Wherever a method is named below, the value is a machine-learned estimate of what it would give, not a calculation or measurement. Some random noise has been added.

Note that the estimated r²SCAN interfacial work of separation for a film of Pt(001) on PtCoO<sub>2</sub>(01-12) (delafossite type) with 1.0e15 F atoms per square centimetre at the interface (remark: not checked against measurements) is 1.4 J/m².
Estimated work of separation (relaxed, with the impurity staying on whichever surface gives the lower energy) for CoAl(110) on Al-terminated AlB<sub>2</sub>(0001) (aluminium diboride type) with N impurities at 3.5e14 cm⁻² where the two meet (remark: this method has passed no lab check, and failed one on pairs that react) (estimated r2SCAN+rVV10): 2.4 J/m².
In the estimated r²SCAN description of Nb(110) in contact with Ta<sub>2</sub>C(01-11) (anti-CdI2 type) across an interface containing 12.6 atoms/nm² of O (remark: not checked against measurements), the interfacial work of separation (both surfaces relaxed, impurity retained by the one that binds it more strongly) is 2.2 J/m².
For a system consisting of Ag(111) bonded to SiO<sub>2</sub>(001) (α-cristobalite structure) with Cl impurities at 2.8e14 cm⁻² in between (remark: not checked against measurements), the estimated r²SCAN relaxed work of adhesion is 1.3 J/m².
Entry for Ru(0001) on YVO<sub>4</sub>(100) (zircon type) with 3.4e14 S atoms per square centimetre between them (remark: this method failed a lab check: a work of adhesion's change between two substrates): estimated r2SCAN+rVV10 interfacial work of separation (both surfaces relaxed, impurity retained by the one that binds it more strongly) = 0.3 J/m².
Within the estimated r²SCAN approximation, the interfacial work of separation for the Ru(0001)/Zr-terminated ZrB<sub>2</sub>(0001) (aluminium diboride type) junction incorporating 0.23 ML of H (remark: not checked against measurements) takes the value about 3.69 J/m².
The work of separation (relaxed separated slabs minus the joined interface, per unit area, with the impurity on its preferred side) for the Ta(110)/C-terminated Ti<sub>3</sub>AlC(111) (antiperovskite type) stack with Zr at a dose of 8.9e14 cm^-2 between the layers (remark: this method has passed no lab check, and failed one on pairs that react), according to estimated r2SCAN+rVV10, is 3.8 J/m².
In estimated r²SCAN, the relaxed work of adhesion associated with Pd<sub>2</sub>Si(0001) (Fe2P type) coated with Tl(0001), with 9.0 atoms of N per square nanometre at the boundary (remark: not checked against measurements) is 0.6 J/m².
In the case of a layer of Al(111) on a substrate of Ti-terminated TiB<sub>2</sub>(0001) (aluminium diboride type) with O at a coverage of 0.56 ML sandwiched between them (remark: not checked against measurements), the relaxed adhesion energy (work per area to split the interface, minimized over which surface keeps the impurity) from estimated r²SCAN is about 1.70 J/m².
Next is the interface between AgMg(110) and ZnTiO<sub>3</sub>(0001) (ilmenite type) containing F at a coverage of 0.67 ML (remark: not checked against measurements), where estimated r²SCAN puts the work of separation (relaxed, with the impurity staying on whichever surface gives the lower energy) at about 0.8 J/m².
